# Output of a DFT surrogate for real and hypothetical materials (not first-principles results)

compound & space group & system & theory & remark & result \\
\hline
1T'-MoTe2(001) contact on trigonal CaMg2Sb2(0001), lattice match 2 & - & - & ML-r2SCAN+rVV10 with HSE06 band edges & this method failed a lab check & Schottky barrier Φn 1.4 eV \\
a-Te27.5Ba8.7O63.8 & - & - & ML-r2SCAN+rVV10 & a learned potential made the glass & elastic modulus 35 GPa \\
V3Ca deposited on a-ZrO2 & - & - & ML-r2SCAN & a learned potential made the glass & work of adhesion Wad for rigid separation 3.2 J m-2 \\
Gd8Lu7YO24 & P-1 & (100) surface & ML-r2SCAN & - & VBM depth below vacuum 5.2 eV \\
magnesium titanate & #148 & - & ML-PBE0 & without LO-TO splitting & highest optical phonon frequency at Γ 724 1/cm \\
ZrCu9In2 (0001) & #166 & - & ML-r2SCAN & - & surface energy 1.3 J m-2 \\
C17H15BrO3 & #2 & - & ML-r2SCAN+rVV10, averaged at 300 K & - & mean hole effective mass mh* 9 m0 \\
zinc telluride (11-20) & #186 & - & ML-r2SCAN+rVV10 & - & VBM depth below vacuum 5.4 eV \\
AgGa deposited on a-Al2O3 & - & - & ML-r2SCAN & a learned potential made the glass; this method failed a lab check & gate electrode EWF 3.9 eV \\
tetragonal Cr5B3(112)/monoclinic In2Ge2O7(110), lattice match 2 & - & - & ML-r2SCAN+rVV10 & this method failed a lab check & separation work 2.9 J m-2 \\
amorphous germanium-selenium (26 at.% Ge and 74 at.% Se) & - & - & ML-r2SCAN+D3 & a learned potential made the glass & ΔEf -0.1 eV atom⁻¹ \\
interface of Ga0.9375In0.0625As with GaAs, pseudomorphic on GaAs(001) & - & - & ML-HSE06 + SOC & this method failed a lab check & VBO (first layer − the second layer) 0.0 eV \\
Gd12FeCoBi2P2 & #10 & - & ML-r2SCAN+rVV10 & - & plasma frequency ωp 1.6 eV \\
1L-HfS2 on a Cu3Au(111) electrode & - & - & ML-r2SCAN+rVV10 & - & work of adhesion W_adh for rigid separation 0.8 J m-2 \\
V4O9(O2) & Pca21 & - & ML-r2SCAN & - & clamped-ion permittivity ε∞ computed with the r2SCAN functional 5.4 \\
a-La14.3Si10.7Ti10.7O64.3 & - & - & ML-r2SCAN+rVV10 & a learned potential made the glass & elastic modulus 85 GPa \\